{"compound": "KCu2VSe4", "space_group": "Ama2", "system": "Se vacancy, in the growth that favours it most", "method": "ML-r²SCAN+rVV10 with HSE06 band edges", "remark": "further charges may be stable", "formation energy (EF = Eg/2) [eV]": 2.06}
{"compound": "PtGa2 on ZnS(001)", "method": "ML-r2SCAN", "specific interface energy γi [J m-2]": 0.92}
{"compound": "Pt3Sn(111)–rock salt-type LiCl(001) interface", "method": "ML-r²SCAN+rVV10 with HSE06 band edges", "Ec − EF at the interface [eV]": 4.60}
{"compound": "cubic Na2Se(111)/α-Ge3N4(10-10) heterojunction", "method": "ML-r²SCAN+rVV10 with HSE06 band edges", "barrier height for holes going from the film to the substrate [eV]": 0.09}
{"compound": "CuPd(110)–rhenium diboride-type ReB2(10−10) interface", "method": "ML-r²SCAN+rVV10", "remark": "this method failed a lab check", "reversible work per unit area to separate the interface into two free surfaces [J m-2]": 4.23}
{"compound": "LaRh3 contact on ZnSe(110)", "method": "ML-r2SCAN", "specific interface energy γi [J m-2]": -0.55}
{"compound": "IrPtGe", "space_group": "F-43m", "method": "ML-r2SCAN", "intraband plasma frequency [eV]": 7.29}
{"compound": "cubic SiC2N4(110)/cubic InP(110) heterojunction", "method": "ML-r²SCAN+rVV10 with HSE06 band edges", "barrier height for holes going from the film to the substrate [eV]": -1.69}